Estimated by a model fitted to DFT

Calculations on I41/a SrAu2O4(100) on C2/m As2Te3(100) with ML-predicted r²SCAN+rVV10 yield an interface separation energy of 1.38 J m⁻².
With ML-predicted r²SCAN+rVV10, we obtain for the rock-salt InTe(100)/orthorhombic YF3(010) interface (remark: this method failed a lab check: work of separation) an interface separation energy of 0.33 J m⁻².
With ML-predicted r²SCAN+rVV10, we obtain for Pm-3m Ca3PN(110) on I4/mcm TlInTe2(110) an interface separation energy of 0.85 J m⁻².
Calculations on Pt3Sn(111) deposited on B-terminated YB2(0001) with ML-predicted r²SCAN+rVV10 (remark: this method has passed no lab check, and failed one on pairs that react) yield a work of interfacial separation per unit area of 4.01 J m⁻².
With ML-predicted r²SCAN+rVV10, we obtain for the face-centered cubic Ag(100)/orthorhombic Ag2SO4(001) interface (remark: this method failed a lab check: work of separation) an interface separation energy of 1.2 J m⁻².
With ML-predicted r²SCAN+rVV10, we obtain for P4/nmm PbBrF(001) on C2/m CuNbO3(110) an interface separation energy of 0.32 J m⁻².
With ML-predicted r²SCAN+rVV10, we obtain for the tetragonal CoPt(100)/marcasite-type NiSb2(010) interface an interface separation energy of 2.63 J m⁻².
Calculations on I41md TaAs(103) on P42/mmc PtS(112) with ML-predicted r²SCAN+rVV10 (remark: this method failed a lab check: work of separation) yield an interface separation energy of 1.51 J m⁻².